Estimates, from a fitted model

Columns: ML-estimated heat conductivity [W/(m K)]; ML-estimated bulk modulus B [GPa]; ML-estimated Young modulus [GPa]; ML-estimated heat of formation [eV/atom]
Fe4P3 is 5.6 154 263 -0.49
CsTe3Tl5 is 0.35 18.7 24.5 -0.46
ordered LaMg0.5Cd0.5AlGe2 is 9 69 96 -0.54
Tl3VO4 is 1.0 28.1 27.0 -1.55
Ge3Mn2 is 6.6 93 144 -0.11
HoS2SiSn is 13 64 79 -1.20
AgBiMg is 13 52 55 -0.17
BeGeAs2 is 37 78 128 -0.21